Estimates, from a fitted model

Columns: ML-estimated shear modulus G [GPa]; ML-estimated highest zone-center phonon frequency [cm^-1]; ML-estimated formation enthalpy [eV atom⁻¹]
Zr3GeC2 | 116 600 -1.02
F3CoNi (#12) | 42.2 503 -2.10
Ca9P3N11 | 60 1082 -1.24
TiNbNi | 61 311 -0.26
InSbO4 (indium antimonate) | 88 804 -1.81
SiNbZn | 97 419 -0.47
K0.25Na0.75 | 1.86 155 0.01
Ti2MnC | 88 621 -0.56
SrZr2Rh2 | 30.3 226 -0.59
Sc3Rh4Ge4 | 75 310 -0.95
CuMg(SiO3)2 | 65 1077 -2.72
SrLa2Ce2O7 | 53 571 -3.70
SrF3 | 25.8 449 -3.23
EuTeAs | 25.8 194 -1.27
TiNbRu | 74 299 -0.43
Na0.7Rb0.3I (Fm-3m) | 7.0 133 -1.55
ScTi2 | 36.5 249 -0.07
CsRbPtC2 | 15.4 1787 -0.14
CaCs0.25F3Rb0.75 | 27.0 391 -3.73
Hf6AlGeNi4 | 68 329 -0.62
SrGd0.1Nd1.9Al2O7 (I4/mmm) | 106 747 -3.61
C0.9975O0.0025 | 534 1357 -0.05
SnSiO4 | 78 1037 -2.50
Pt2SiPrB2 | 78 799 -0.78